Estimated by a model fitted to DFT

| Compound | Symmetry | Case | Functional | Result |
|---|---|---|---|---|
| alpha-Al2O3 | - | complex of Y on the Al sublattice and the Na_Al substitutional defect at nearest-neighbour separation | ML-predicted HSE06 | binding energy with the Fermi level at the conduction band's bottom 0.17 eV |
| 4H-SiC | - | complex of Ga replacing a C atom and Ge in place of one Si atom | ML-HSE06 | binding energy (positive if they attract) (Ga_C(0) + Ge_Si(0) → Ga_C–Ge_Si(0)) 0.06 eV |
| polar orthorhombic HfO2 | - | interstitial K atom and Na occupying one Hf site on neighbouring sites | ML-predicted HSE06 | fixed-charge binding energy (q = -2) 1.29 eV |
| Hf0.5Zr0.5O2 in hafnia's polar orthorhombic form, with Hf and Zr in alternate (001) planes | - | one O atom in an interstitial position immediately neighbouring the Y-on-Hf substitution | ML-estimated HSE06 | charge-neutral pair binding energy 0.72 eV |
| diamond cubic Si | Fd-3m | complex of silver replacing a silicon atom and an extra, interstitial nickel atom | ML-predicted HSE06 | binding energy for E_F pinned at mid-gap 0.8 eV |
| beta-Ga2O3 | C2/m | F on O's site next to Zr on Ga's site | ML-estimated HSE06 | binding energy (positive if they attract) (F_O(+1) + Zr_Ga(+1) → F_O–Zr_Ga(+2)) -0.62 eV |
| Ge-I | - | Ga_Ge-Zn_Ge pair | ML-HSE06 | energy released by the reaction Ga_Ge(-1) + Zn_Ge(-2) → Ga_Ge–Zn_Ge(-3) -0.88 eV |